These calculated values have been blurred a little, so none is exact

Calculations on substitutional aluminum on the gallium site adjacent to a vacant zinc site in monoclinic InGaZnO4 (space group P2/m, monoclinic) (an ordered alloy) with approximate HSE06 hybrid DFT (remark: the host may rearrange around Al_Ga–v_Zn(+1); a lower state of Al_Ga–v_Zn(+1) may be missing; Al_Ga–v_Zn can rearrange into a lower defect; the host may rearrange around v_Zn(+1); a lower state of v_Zn(+1) may be missing) yield an E_b (Al_{Ga}^0 + Va_{Zn}^+1 ⇌ (Al_{Ga}-Va_{Zn})^+1, positive = bound) of -0.06 eV.
Calculations on substitutional aluminum on the silicon site adjacent to substitutional fluorine on the oxygen site in zircon-type ZrSiO4 with approximate HSE06 hybrid DFT (remark: the host may rearrange around F_O(-1)) yield an E_b (Fermi level at the host's own trapped electron's level, positive = bound) of -0.88 eV.